{"formula": "tetragonal SbScTi", "sg": "I4/mmm, no. 139", "xc": "ML-r2SCAN, from the Fermi surface", "average unscreened plasma frequency [eV]": 2.29}
{"formula": "cubic S4SiZn2", "sg": "F-43m, no. 216", "xc": "ML-HSEsol", "ε(0)": 8.3}
{"formula": "tetragonal FeGdSi3", "sg": "I4mm, no. 107", "xc": "ML-PBEsol + spin-orbit coupling", "electron-phonon resistivity at 300 K [μΩ cm]": 34.3}
{"formula": "monoclinic F2MoO4Ti", "sg": "Pm, no. 6", "xc": "ML-r2SCAN meta-GGA", "predicted electronic band gap [eV]": 2.57}
{"formula": "tetragonal AlCdInS4", "sg": "I-4, no. 82", "case": "native In interstitial, under the most favorable growth conditions for the defect", "xc": "ML-r2SCAN with HSE06 band edges", "remark": "further charges may be stable", "formation energy with the Fermi level at midgap [eV]": 1.27}
{"formula": "orthorhombic Mg2O4Zr", "sg": "Imma, no. 74", "xc": "ML-HSE06 hybrid DFT", "high-frequency dielectric constant ε_∞": 3.28}
{"formula": "InOF(100) (Fddd) contacted by HoTl(110) (Pm-3m)", "xc": "ML-r2SCAN+rVV10 with HSE06 band edges", "remark": "this method failed a lab check; 4f levels left out", "barrier height Φ_Bn [eV]": -0.56}
{"formula": "rhombohedral AsGaSbSc", "sg": "R3m, no. 160", "xc": "ML-r2SCAN+rVV10", "ħω_p [eV]": 1.68}